Neural-network predictions for real and hypothetical materials:

ML-r2SCAN+rVV10 predicts that a-Zr₀.₅₂Ta₀.₄₂Ti₀.₀₆Ox (remark: a learned potential made the glass) has a Young's modulus of 116 GPa.

ML-HSE06 predicts that amorphous Ge25Sb17Te58 (remark: a learned potential made the glass) has an estimated bandgap energy with band tails omitted of 1.2 eV.

ML-HSE06 gives CaF₆O₁₈Ta₈ [Pmmm] an estimated energy gap of 4.1 eV.

ML-r2SCAN gives BaGe₃Ir [Cmmm] an ωp of 3.6 eV.

ML-r2SCAN predicts that a-Cu–H (85 at.% Cu and 15 at.% H) (remark: a learned potential made the glass; the modulus is about 15% above a fully relaxed glass's) has a Young's modulus of 83 GPa.

ML-r2SCAN+rVV10 predicts that BiBr₆PbRb [P-31c] has an average electron effective mass of 1.2 m0.

ML-r2SCAN+rVV10 predicts that a-Al₀.₄₁Si₀.₃₈Mg₀.₁₅Ge₀.₀₆Ox (remark: a learned potential made the glass) has a mass density of 2.9 g/cc.

ML-r2SCAN predicts that Tc₃Ru deposited on a-ZrO₂ (remark: a learned potential made the glass) has an unrelaxed work of separation of 2.6 J m-2.